Surrogate-model predictions

Formula & Functional & Remark & Work of separation [J/m²] \\
\hline
monoclinic Sr$_2$Ru$_3$O$_{10}$(10-1)/tetragonal Mo$_2$B(001) stack & ML-predicted r²SCAN+rVV10 & - & 5.4 \\
P6/mmm LaCu2(10-10) on Fm-3m Ag(110) & ML-predicted r²SCAN+rVV10 & - & 2.7 \\
Zn(0001) on Ti-ended Ti3SiC2(0001) (312 MAX structure) & ML-predicted r²SCAN+rVV10 & this method has passed no lab check, and failed one on pairs that react & 3.4 \\
cubic CaS(100)/rhombohedral TlErS$_2$(0001) stack & ML-predicted r²SCAN+rVV10 & - & 0.2 \\
fcc Cu(100)/D0a TaNi$_3$(001) stack & ML-predicted r²SCAN+rVV10 & - & 3.9 \\
P4mm BaTiO3(110) on Fm-3m Tl2PtCl6(110) & ML-predicted r²SCAN+rVV10 & - & 0.4 \\
Cu3Au(111) on MgWO4(010) (wolframite structure) & ML-predicted r²SCAN+rVV10 & this method failed a lab check: a work of adhesion's change between two substrates & 0.7 \\
P4/mbm Ta3B2(100) on I-4 Ni3P(110) & ML-predicted r²SCAN+rVV10 & - & 4.1 \\
A15 Nb$_3$Au(100)/cubic Ca(110) stack & ML-predicted r²SCAN+rVV10 & - & 2.2 \\
kagome CoSn(10-10)/trigonal Ag$_2$BaS$_2$(10-11) stack & ML-predicted r²SCAN+rVV10 & this method failed a lab check: work of separation & 1.2 \\
ferroelectric orthorhombic ZrO$_2$(100)/hexagonal ZnO(10-10) stack & ML-predicted r²SCAN+rVV10 & - & 1.8 \\
rhombohedral SmSI(0001)/orthorhombic MoO$_3$(100) stack & ML-predicted r²SCAN+rVV10 & - & 0.1 \\